| Crystal | Symmetry | System | Functional | Remark | Result |
|---|---|---|---|---|---|
| Sc-Zn-Pd compound ScZn$_{2}$Pd$_{3}$ | I$\bar{4}$m2, no. 119 | - | ML-r²SCAN | - | estimated bandgap energy 0.0 eV |
| Y-Rh-Al compound Y$_{3}$Rh$_{8}$Al | R3m, no. 160 | - | ML-r²SCAN | - | heat of formation -0.7 eV/atom |
| non-crystalline Ge–Al–O–N (26 at.% Ge, 13.4 at.% Al, 37.6 at.% O and 23 at.% N) | - | - | ML-r²SCAN | a learned potential made the glass | static dielectric constant ε$_{0}$ 10 |
| sodium tin phosphide (NaSn$_{2}$P$_{2}$) | R$\bar{3}$m, no. 166 | - | ML-vdW-DF3-opt2 | - | estimated bandgap energy 0.0 eV |
| Al-Pd compound AlPd | P4/nmm, no. 129 | (001) face | an ML model of the study of adsorption in HSE06 (starting from r²SCAN's structures) | - | NH$_{3}$ adsorption energy (HSE06) -0.7 eV |
| RhSb/ZnO(0001) | - | - | ML-r²SCAN with HSE06 band edges | this method failed a lab check | electron injection barrier -0.4 eV |
| bismuth iron oxide (BiFeO$_{3}$) | R3c, no. 161 | - | ML-r²SCAN+U | without LO-TO splitting | highest optical phonon frequency at Γ 667 cm^-1 |
| MoSSe monolayer (S side down)/HfTe$_{2}$ | - | - | ML-r²SCAN+rVV10 with HSE06 band edges | this method failed a lab check | electron injection barrier 0.5 eV |
| Al$_{2}$SrTe$_{2}$S$_{2}$ | P2$_{1}$, no. 4 | - | ML-r²SCAN and r²SCAN+rVV10 | - | static ε$_{r}$ 10 |
| interface of In$_{0.25}$Al$_{0.3125}$Ga$_{0.4375}$N with InGaN (In content 18.75%) (substrate: GaN(0001)) | - | - | ML-HSE06 + SOC | this method failed a lab check | conduction band offset of In$_{0.1875}$Ga$_{0.8125}$N with respect to In$_{0.25}$Al$_{0.3125}$Ga$_{0.4375}$N -0.2 eV |
| lanthanum vanadium oxide (LaVO$_{4}$) | I4$_{1}$/amd, no. 141 | silicon dopant on a vanadium site, growth conditions most conducive to defect formation | ML-r²SCAN with HSE06 band edges | further charges may be stable | formation energy ΔE$_{f}$ with the Fermi level at the center of the bandgap 0.5 eV |
| vanadium nickel germanide (VNiGe) | Pnma, no. 62 | (210) face | ML-BEEF-vdW, on RPBE's structures | - | BEEF-vdW chlorine adsorption energy E$_{ads}$ -1.3 eV |
| (110)-oriented orthorhombic GaAgSe$_{2}$ surface | - | from the bulk band edges | ML-HSE | - | ionisation energy 6.1 eV |
| Sr-Ag-Zn compound Sr$_{2}$AgZn$_{3}$ | Fmmm, no. 69 | - | ML-r²SCAN | - | G 15 GPa |
| manganese selenide (MnSe) | C2/c, no. 15 | - | ML-r²SCAN+rVV10, quasi-harmonic to first order | - | direction-averaged linear expansion coefficient α$_{L}$(300 K) computed with the r2SCAN functional 13 10⁻⁶/K |
| Y-Rh-Ag compound Y$_{3}$Rh$_{2}$Ag | P4/mmm, no. 123 | (001) face | ML-r²SCAN | - | WF 3.8 eV |
| Ti-Mn-Al-Rh compound Ti$_{8}$Mn$_{3}$AlRh$_{4}$ | P$\bar{4}$2$_{1}$m, no. 113 | - | ML-r²SCAN | - | estimated bandgap energy 0.0 eV |
| SbAsSeS3 | C2/m | - | ML-r²SCAN+rVV10 | - | estimated bandgap energy 0.9 eV |
| non-crystalline CoSiN (atomic ratio Co:Si:N = 44:32:24, ρ = 2.362 g/cm³) | - | - | ML-r²SCAN+rVV10 | a learned potential made the glass | energy of formation ΔE$_{f}$ -0.1 eV/atom |
| Ti$_{5}$NS$_{4}$ | I4/mmm, no. 139 | - | ML-r²SCAN | - | plasma energy ħω_p 3.8 eV |
| β-In0.5Ga1.5O3/β-Ga2O3 on β-Ga2O3(010) | - | - | an ML model of a dielectric-dependent hybrid + SOC | this method failed a lab check | conduction band offset of β-Ga$_{2}$O$_{3}$ with respect to β-In$_{0.5}$Ga$_{1.5}$O$_{3}$ 0.5 eV |
| interface of InGaAs (In content 68.75%) with InAsP (P content 18.75%) (substrate: InAs(001)) | - | - | ML-HSE06 + SOC | this method failed a lab check | valence band offset of In$_{0.6875}$Ga$_{0.3125}$As with respect to InAs$_{0.8125}$P$_{0.1875}$ 0.1 eV |
| BaCaH4 | P4/nmm | - | ML-r²SCAN | - | electronic dielectric constant 4.0 |
| Rb$_{6}$SbI$_{4}$BrCl$_{4}$ | C2/c, no. 15 | - | ML-r²SCAN+rVV10 | - | heat of formation -1.7 eV/atom |
| Fm-3m NaCl(100) on Pnnm FeAs2(101) | - | - | ML-r²SCAN+rVV10 with HSE06 band edges | - | valence band offset of NaCl with respect to FeAs$_{2}$ -3.1 eV |
| molybdenum boride (MoB$_{2}$) | R$\bar{3}$m, no. 166 | - | ML-r²SCAN | - | ρ(300 K) 10 uOhm cm |
| ZrAl$_{23}$GdSi$_{5}$O$_{48}$ | Pm, no. 6 | - | ML-r²SCAN | - | hole mass 11 mₑ |
| MnAs(10$\bar{1}$0)/Cu$_{2}$HgGeS$_{4}$(110) interface | - | - | ML-r²SCAN+rVV10 with HSE06 band edges | this method failed a lab check | electron injection barrier 0.3 eV |
| Cu | Fm$\bar{3}$m, no. 225 | dilute Ga impurity | ML-r²SCAN | - | dissolution energy from the elemental solute -0.4 eV |
| non-crystalline La$_{27.2}$Lu$_{12.8}$O$_{60}$ | - | - | ML-r²SCAN+rVV10 | a learned potential made the glass | density ρ 7.1 g cm⁻³ |
| lanthanum scandium oxide (LaScO$_{3}$) | Pnma, no. 62 | (121) face | ML-r²SCAN+rVV10 | - | ionisation energy 6.1 eV |
| Ca-Mn-Pb compound Ca$_{5}$MnPb$_{3}$ | P6$_{3}$/mcm, no. 193 | (11$\bar{2}$2) face | ML-r²SCAN | - | surface energy 0.6 J m⁻² |